Machine-learning estimates, not calculations

monoclinic HfO2 [P21/c], Se on O's site next to interstitial N
functional: ML-HSE06
remark: shallow levels aren't counted
(+3/+4) thermodynamic transition level above the valence band edge: 1.14 eV